# Output of a DFT surrogate for real and hypothetical materials

ZrO$_2$-P$_2$O$_5$-PbO glass (molar ratio 75.6:11.1:13.3) / ML-r²SCAN+rVV10 (remark: a learned potential made the glass) / E$_{form}$: -3.22 eV/atom
amorphous Si69P31 oxynitride with 14% N / ML-r²SCAN+rVV10 (remark: a learned potential made the glass) / E$_{form}$: -2.48 eV/atom
C$_{33}$Si$_{67}$ glass (density 2.449 g/cm³) / ML-r²SCAN+rVV10 (remark: a learned potential made the glass) / E$_{form}$: 0.28 eV/atom
Si$_{0.62}$Al$_{0.38}$O$_{1.63}$N$_{0.12}$ glass / ML-r²SCAN+rVV10 (remark: a learned potential made the glass) / E$_{form}$: -2.87 eV/atom
Cr$_{47}$Co$_{34}$Zr$_{19}$ glass / ML-DFT (r2SCAN) (remark: a learned potential made the glass) / E$_{form}$: 0.24 eV/atom
Ta$_2$O$_5$-HfO$_2$-GeO$_2$ glass (molar ratio 49.3:41.8:9) / ML-r²SCAN+rVV10 (remark: a learned potential made the glass) / E$_{form}$: -3.13 eV/atom
Ga$_2$O$_3$-Al$_2$O$_3$-WO$_3$-ZrO$_2$ glass (molar ratio 44.3:19.7:26.2:9.8) / ML-r²SCAN+rVV10 (remark: a learned potential made the glass) / E$_{form}$: -2.39 eV/atom
ZnO-Ga$_2$O$_3$-P$_2$O$_5$ glass (molar ratio 84.4:9.8:5.8) / ML-r²SCAN+rVV10 (remark: a learned potential made the glass) / E$_{form}$: -1.82 eV/atom
amorphous Ni67B33 oxide / ML-r²SCAN+rVV10 (remark: a learned potential made the glass) / E$_{form}$: -1.89 eV/atom
Fe$_{52}$B$_{41}$Zr$_7$ glass / ML-DFT (r2SCAN) (remark: a learned potential made the glass) / E$_{form}$: -0.10 eV/atom
SiO$_2$-Al$_2$O$_3$-Sc$_2$O$_3$-MgO glass (molar ratio 65:13.1:11.9:10) / ML-r²SCAN+rVV10 (remark: a learned potential made the glass) / E$_{form}$: -3.16 eV/atom
Te$_{43}$Ge$_{29}$As$_{28}$ glass / ML-r²SCAN+rVV10 (remark: a learned potential made the glass) / E$_{form}$: 0.08 eV/atom
a-AlLaBON (31.3 at.% Al, 8.5 at.% La, 4.9 at.% B, 32.1 at.% O and 23.2 at.% N) / ML-r²SCAN+rVV10 (remark: a learned potential made the glass) / E$_{form}$: -2.42 eV/atom
amorphous Ge8Te92 / ML-r²SCAN+rVV10 (remark: a learned potential made the glass) / E$_{form}$: 0.12 eV/atom
La$_{0.79}$Lu$_{0.15}$Si$_{0.06}$O$_{0.61}$N$_{0.61}$ glass / ML-r²SCAN+rVV10 (remark: a learned potential made the glass) / E$_{form}$: -2.49 eV/atom
Al$_2$O$_3$-SiO$_2$-ZrO$_2$ glass (molar ratio 31.6:51.3:17.1) / ML-r²SCAN+rVV10 (remark: a learned potential made the glass) / E$_{form}$: -3.14 eV/atom